Task: estimate the ML-DFT (r2SCAN) result for monoclinic Ca2Ni2Zn3 in C2/m.
Answer: C12 43 GPa

Q: What does ML-DFT (r2SCAN) give for orthorhombic Pd2CuIn in Pmmn?
A: The C12 is 120 GPa.

Task: estimate the ML-DFT (r2SCAN) result for monoclinic Rh3PtGa in C2/c.
Answer: C12 195 GPa

Q: What does ML-r2SCAN+rVV10 give for rhombohedral Sr2MgNi in R3m?
A: The C12 is 21 GPa.

Q: What does ML-r2SCAN+U+rVV10 give for trigonal strontium hydroxide in P-3m1?
A: The C12 is 34 GPa.

Q: What does ML-r2SCAN+U give for AgMn3(HSeO3)6(SeO3)2 in R-3?
A: The C12 is 22 GPa.

Q: What does ML-DFT (r2SCAN) give for YbCu8IrRu in P4/m?
A: The C12 is 120 GPa.

Task: estimate the ML-DFT (r2SCAN) result for orthorhombic BaSr2Ga4 in Immm.
Answer: C12 20 GPa

Task: estimate the ML-DFT (r2SCAN) result for monoclinic AgAlSiO4 in P21/c.
Answer: C12 60 GPa

Q: What does ML-DFT (r2SCAN) give for orthorhombic Ba2AlPt2 in Immm?
A: The C12 is 45 GPa.

Task: estimate the ML-DFT (r2SCAN) result for CuAgIn in P-62m.
Answer: C12 79 GPa

Q: What does ML-DFT (r2SCAN) give for trigonal ScAl5Ga5Au in P321?
A: The C12 is 61 GPa.